Rough figures, taken from calculations and perturbed at random

[approximate DFT-HSE06] 4H-SiC, pair made of an arsenic-on-silicon substitution and a vanadium-on-silicon substitution: (+2/+1) double donor level above the valence band = 0.93 eV
[approximate DFT-HSE06] monoclinic ordered Hf₀.₅Zr₀.₅O₂ in Pc, aluminum-on-zirconium substitution (AlZr), compositionally ordered alloy: (0/-1) acceptor level above the valence band = 1.22 eV
[approximate DFT-HSE06] monoclinic HfO2 in P21/c, N on O's site next to Nb on Hf's site (remark: the host may rearrange around N_O–Nb_Hf(+4)): (+5/+4) transition level above the valence band = 0.88 eV
[approximate DFT-HSE06] alpha-quartz SiO2 in P3221, Sn on Si's site next to interstitial O: (+2/+1) double donor level above the valence band = 0.66 eV
[approximate DFT-HSE06] wurtzite GaN, carbon–carbon complex (CGa–CGa): (0/-1) acceptor level above the valence band = 3.02 eV
[approximate DFT-HSE06] cubic GaAs, magnesium–vacancy complex (MgGa–VGa) (remark: Mg_Ga–v_Ga can rearrange into a lower defect): (-3/-4) transition level above the valence band = 1.2 eV
[approximate DFT-HSE06] rhombohedral LaAlO3 in R-3c, Hf on Al's site next to a vacancy of Al (remark: the host may rearrange around Hf_Al–v_Al(+2); the host may rearrange around Hf_Al–v_Al(+1)): (+2/+1) double donor level above the valence band = 0.85 eV
[approximate DFT-HSE06] wurtzite AlN in P6₃mc, vacancy–hydrogen complex (Vac(Al)–Hᵢ): (+1/0) donor level above the valence band = 1.06 eV
[approximate DFT-HSE06] corundum (Al₂O₃), silicon–titanium complex (SiAl–TiAl): (0/-1) acceptor level above the valence band = 7.39 eV
[approximate DFT-HSE06] alpha-quartz GeO₂, aluminum–yttrium complex (AlGe–YGe) (remark: Al_Ge–Y_Ge can rearrange into a lower defect): (-1/-2) double acceptor level above the valence band = 3.58 eV
[approximate DFT-HSE06] β-Ga2O3 in C2/m, Cl on O's site next to Si on Ga's site (remark: at or just beyond a band edge in HSE06): (+2/0) transition level above the valence band = 4.02 eV
[approximate DFT-HSE06] hexagonal La₂O₃, strontium–vacancy complex (SrLa–VLa) (remark: the host may rearrange around Sr_La–v_La(0); the host may rearrange around Sr_La–v_La(-2)): (0/-2) transition level above the valence band = 1.18 eV
[approximate DFT-HSE06] bixbyite In₂O₃, nitrogen-on-oxygen substitution (NO) (remark: N_O(+5) may not be converged): (+5/+4) transition level above the valence band = 0.09 eV
[approximate DFT-HSE06] zinc-blende CdTe in F4̄3m, sodium–vacancy complex (NaCd–VCd): (-1/-3) transition level above the valence band = 1.91 eV
[approximate DFT-HSE06] zinc-blende Si₀.₅Ge₀.₅, oxygen–oxygen complex (Oᵢ–Oᵢ), compositionally ordered alloy (remark: O_i–O_i(+2) can rearrange into a lower defect; the host may rearrange around O_i–O_i(+2); at or just beyond a band edge in HSE06): (+2/0) transition level above the valence band = -0.34 eV
[approximate DFT-HSE06] hexagonal BN, beryllium–magnesium complex (BeB–MgB) (remark: Be_B–Mg_B(+2) can rearrange into a lower defect; the host may rearrange around Be_B–Mg_B(+1)): (+2/+1) double donor level above the valence band = 0.4 eV
[approximate DFT-HSE06] tetragonal Hf1 O4 Si1 in I4₁/amd, lanthanum–phosphorus complex (LaHf–PSi): (+1/0) donor level above the valence band = 0.69 eV
[approximate DFT-HSE06] zinc-blende GaP, oxygen-on-phosphorus substitution (OP): (+1/0) donor level above the valence band = 1.79 eV